Output of a DFT surrogate for real and hypothetical materials (not first-principles results):

formula	functional	Wad (unrelaxed) [J m⁻²]
1T-TaS2–single-layer hafnium diselenide interface	ML-r2SCAN+rVV10	0.3
ruthenium aluminide (110)–single-layer platinum ditelluride interface	ML-r2SCAN+rVV10	1.9